According to ML-r2SCAN+rVV10 with HSE06 band edges, TiSi₂(001) (Cmcm) on top of AgAlSe₂(110) (remark: this method failed a lab check) has an electron barrier of 0.59 eV. At the ML-r2SCAN+rVV10 with HSE06 band edges level, Al₃Sc(111) on top of MgTiO₃(101̄4) shows an electron barrier of 0.79 eV. According to ML-r2SCAN+rVV10 with HSE06 band edges, Y on Cu's site in CaYCuSe2S (space group Pc) (in the growth that favours it most) (remark: further charges may be stable) has a formation energy with Fermi level in mid gap of 3.11 eV. According to ML-r2SCAN+rVV10, single-layer antimonene/PdBi₂ has a unrelaxed work of separation of 0.35 J/m². At the ML-r2SCAN+rVV10 level, HgCsCl₃ (space group No. 145) shows a formation energy of -1.48 eV per atom. At the ML-r²SCAN level, the (100) facet of PtNi₃Hf₄Ho₂ (space group No. 17) shows a surface energy of 1.76 J/m². At the ML-r2SCAN with HSE06 band edges level, Mg_La in LaLiGeO₄ (space group No. 60) (in the growth limit that most favours this defect) (remark: further charges may be stable) shows a formation energy with Fermi level in mid gap of 1.37 eV. At the ML-r2SCAN+rVV10 level, bilayer La2AsBr2 (remark: this method failed a lab check) shows a work of separation of 0.203 J/m². According to ML-r²SCAN, Ir₂Ni₁₅CoS₁₂ (space group No. 5) has a resistivity at 300 K of 70 μΩ cm. According to ML-r2SCAN+U+rVV10, olivine NiMgSiO₄ (remark: without LO-TO splitting) has a highest zone-center phonon frequency of 990 cm⁻¹. At the ML model of a dielectric-dependent hybrid+SOC level, the junction between β-AlₓIn₁₋ₓGaO₃ (x = 0.5) and β-AlInₓGa₁₋ₓO₃ (x = 0.25), strained to β-Al₀.₅In₀.₅GaO₃ (010) (remark: this method failed a lab check) shows an electron barrier from the first layer into the second of 0.62 eV. At the ML-r2SCAN+U level, VCoNaO₄ (space group No. 74) shows a bulk modulus of 112 GPa. According to ML-r²SCAN, TiSe₂O₆ (space group No. 14) has a static dielectric constant of 28.3. According to ML-r2SCAN with HSE06 band edges, the AlN(0001̄)–MoIr₃ interface (remark: this method failed a lab check) has an electron barrier of 2.62 eV. At the ML-r²SCAN level, amorphous Zr₀.₄₂Nb₀.₃₄Y₀.₁₆Si₀.₀₈O₂.₀₉ (remark: a learned potential made the glass) shows a static dielectric constant of 20.7. According to ML-r²SCAN, Mn in dilute solid solution in Hf (hafnium) (space group No. 194) has a heat of solution from its element of 0.42 eV. At the ML-HSE06 level, Ga₂CoMn₄S₇ (space group No. 7) shows a predicted band gap of 2.30 eV. At the ML-r2SCAN with HSE06 band edges level, F_Se in VBiSe₄ (space group No. 88) (remark: further charges may be stable) shows a transition level above valence band (+1/0) of 0.48 eV. At the ML-r²SCAN level, Pb₈TlCs₅ (space group No. 166) shows a mean electron effective mass of 0.47 electron masses. At the ML-r²SCAN level, BeCsH₃ (space group No. 12) shows a hole mass of 2.21 m_e. At the ML-r²SCAN level, the S_H + H_S antisite pair in LaS₂H₂Br (space group No. 11) (charge: 0) shows an energy to exchange two nearby atoms of 2.61 eV. According to ML-r²SCAN, Sn in dilute solid solution in Te (tellurium) (space group No. 229) has a heat of solution from its element of -0.39 eV. At the ML model of a dielectric-dependent hybrid+SOC level, the junction between β-(AlₓGa₁₋ₓ)₂O₃ (x = 0.25) and β-Al₁.₂₅In₀.₅Ga₀.₂₅O₃, strained to β-AlIn₀.₂₅Ga₀.₇₅O₃ (2̄01) (remark: this method failed a lab check) shows an electron barrier from the first layer into the second of 0.28 eV. At the ML-r²SCAN level, the (101̄1) facet of AgIrMg₂ (space group No. 194) shows a surface energy of 1.18 J/m². According to ML-r²SCAN, TcTi₄C₄ (space group No. 87) has a plasma energy in r2SCAN of 3.31 eV. At the ML-r²SCAN level, a neutral B vacancy in CdSiB2Se6 (space group P1) (B-rich) shows a formation energy of 2.08 eV. At the ML-r2SCAN+rVV10 with HSE06 band edges level, La₂TiO₅(100) grown on CaMoO₄(001) shows a valence offset (film less substrate) of 1.02 eV. At the ML-r2SCAN with HSE06 band edges level, Te_I in VSe₂I₂ (space group No. 12) (in the growth limit that most favours this defect) (remark: further charges may be stable) shows a formation energy with Fermi level in mid gap of 0.67 eV. At the ML-HSE06 level, RuIn₂Sb₂ (space group No. 150) shows a predicted band gap of 0.00 eV. According to ML-r2SCAN+rVV10, the ScS(100)/AlN(0001)A interface (remark: this method failed a lab check) has a work of separation of 2.27 J/m². According to ML-HSE06 on a learned potential's paths, lithium vacancy migration in Ir₂TiLi₁₂CO₂₈ (space group No. 2) (ion charge: 3, path: the easiest) has a migration barrier of 0.65 eV. According to ML-r2SCAN+rVV10, amorphous Te₀.₇₉Si₀.₁₄Ge₀.₀₇ (remark: a learned potential made the glass) has a Young's modulus of 17.9 GPa.